crystal, space group, system, theory, result
hexagonal V4B12As4N9, P-6m2, (20-21)-oriented surface, ML-DFT (r2SCAN), adsorption energy of CO by r2SCAN -1.86 eV
Mn2NbAl, P4/mmm, (111) surface, ML-DFT (r2SCAN), adsorption energy of H by r2SCAN -0.89 eV
Ag4CrSn3Te8, R-3m, (0001) surface, ML-RPBE, adsorption energy of S by RPBE 0.44 eV
Hf4RhN2, Cmcm, (111) surface, ML-RPBE, adsorption energy of H by RPBE -1.04 eV
In6ReNi2, P-62m, (10-10) surface, ML-RPBE, adsorption energy of H by RPBE -0.28 eV
orthorhombic LuAuSi, Pnma, (101)-oriented surface, ML-RPBE, adsorption energy of S by RPBE -2.17 eV
monoclinic MgNi3Ru4, Pm, (011)-oriented surface, an ML model of the study of adsorption in HSE06+D4 (starting from r2SCAN's structures), adsorption energy of H by HSE06+D4 -0.99 eV
tetragonal TiZnSn2, P4/mmm, (111)-oriented surface, an ML model of the study of adsorption in HSE06+D4 (starting from r2SCAN's structures), adsorption energy of O by HSE06+D4 -1.00 eV
orthorhombic LaRh2As, Cmcm, (131)-oriented surface, ML-RPBE, adsorption energy of C by RPBE 2.27 eV
monoclinic MgV2Se3O12, P21, (20-1)-oriented surface, ML-DFT (r2SCAN), adsorption energy of H by r2SCAN -0.88 eV
tetragonal Zr2CuAu, P4mm, (001)-oriented surface, ML-RPBE, adsorption energy of OH by RPBE -0.65 eV
tetragonal ThCo2Si2, P4/nmm, (001)-oriented surface, ML-RPBE, adsorption energy of C by RPBE 1.96 eV
orthorhombic Mg3Ti8Al9In4, Cmmm, (011)-oriented surface, ML-DFT (r2SCAN), adsorption energy of O by r2SCAN -2.76 eV
tetragonal Np4FeS4, I-42m, (110)-oriented surface, "ML-BEEF-vdW, on RPBE's structures", adsorption energy of H by BEEF-vdW -0.35 eV
monoclinic Mg4Ta6Mo6AsSnC9, Cm, (001)-oriented surface, an ML model of the study of adsorption in HSE06 (starting from r2SCAN's structures), adsorption energy of C by HSE06 3.89 eV
tetragonal CaAu4Al4, P42/nmc, (102)-oriented surface, ML-DFT (r2SCAN), adsorption energy of F by r2SCAN -2.23 eV
YbNb2Se2, Immm, (103) surface, an ML model of the study of adsorption in HSE06 (starting from r2SCAN's structures), adsorption energy of H by HSE06 -0.67 eV
BaY5Pa3Se16, P-1, (001) surface, an ML model of the study of adsorption in HSE06 (starting from r2SCAN's structures), adsorption energy of F by HSE06 0.26 eV
hexagonal MoNiGa, P63/mmc, (10-12)-oriented surface, ML-RPBE, adsorption energy of CO by RPBE -1.67 eV
MgAu2Sn, Fm-3m, (110) surface, ML-RPBE, adsorption energy of OH by RPBE -0.26 eV
orthorhombic ThRh2Ni3, Cmmm, (010)-oriented surface, ML-RPBE, adsorption energy of OH by RPBE -1.30 eV
orthorhombic SiNiAgTe, Fmm2, (011)-oriented surface, ML-RPBE, adsorption energy of H by RPBE -0.15 eV
monoclinic Sm4TaN5, C2/m, (100)-oriented surface, an ML model of the study of adsorption in HSE06+D4 (starting from r2SCAN's structures), adsorption energy of OH by HSE06+D4 -2.33 eV
orthorhombic BiSbTe2Cl2O6, Pbam, (101)-oriented surface, an ML model of the study of adsorption in HSE06+D4 (starting from r2SCAN's structures), adsorption energy of O by HSE06+D4 2.97 eV